Machine-learning estimates (not first-principles results)

| crystal | space group | theory | formation energy from the elements [eV atom⁻¹] |
|---|---|---|---|
| Hf3Co2ZnAl3 | P-62m | ML-r²SCAN | -0.47 |
| SiAuGa | Cmcm, orthorhombic | ML-r²SCAN | -0.02 |